Machine-learning estimates for real and hypothetical materials:

compound  space group  method  remark  predicted least direct gap slope with log volume [eV]
Zr2KN7O6  P-1, #2  ML-r²SCAN  -  -0.06
Sn6Pb9N10O15  P422  ML-r²SCAN  -  -2.71
Zn2SbAsO6  C2/c, #15  ML-r²SCAN  -  -1.11
CoAg2BaF6  P21/c, #14  ML-r2SCAN+U  -  0.27
C18H38N4O8  P-1, #2  ML-r2SCAN+rVV10  -  0.19
Gd2Be6Zn2SiO13  P-1  ML-r²SCAN  -  -4.66
Ra2CaB2O6  C2/m, #12  ML-r²SCAN  -  -5.60
InF3  C2/m, #12  ML-r2SCAN+rVV10  -  -0.05
Ge-fresnoite (TiBa2Ge2O8)  P4bm, #100  ML-r²SCAN  -  -1.66
DyInNb2O8  I-4m2, #119  ML-r²SCAN  4f levels left out  -3.56
ScBa3As3  P21/c, #14  ML-r2SCAN+rVV10  -  0.75
CdAg2GeSeS3  Cm, #8  ML-r2SCAN+rVV10  -  -2.29
BiScAs2O8  P-3m1, #164  ML-r²SCAN  -  -4.19
ordered Ba0.75Ca0.25O  Pm-3m, #221  ML-r²SCAN  -  2.61
Al3SrGeSe5  C2, #5  ML-r2SCAN+rVV10  -  1.52
C12H38Y4N2O6  P-1, #2  ML-r2SCAN+rVV10  -  -1.33